Machine-learning estimates, not calculations

Crystal	Symmetry	Case	Functional	Remark	Transition level above valence band (-2/-4) [eV]
hafnium dioxide (HfO₂)	Pca2₁	nearest-neighbor Cuᵢ–La(Hf) pair	surrogate HSE	shallow levels aren't counted	5.98